According to ML-DD-RSH-CAM, a vacancy on the Th sublattice (V_Th) in Rb4Th2(Sb2Se6)3 (P-1) (remark: further charges may be stable) has a (1+/0) level relative to the valence band maximum of 0.4 eV.
According to ML-HSE, Al on Mg's site in MgGa2Se2S2 (R-3m) (remark: further charges may be stable) has a (1+/0) level relative to the valence band maximum of 2.4 eV.
According to ML-HSE, Cl incorporated on the O sublattice (Cl_O) in C12H19BO4 (P-1) (remark: further charges may be stable) has a (1+/0) level relative to the valence band maximum of 2.2 eV.
At the ML-HSE level, Mg incorporated on the Cu sublattice (Mg_Cu) in CeCuOS (P4/nmm) (remark: further charges may be stable) shows a (1+/0) level relative to the valence band maximum of 2.0 eV.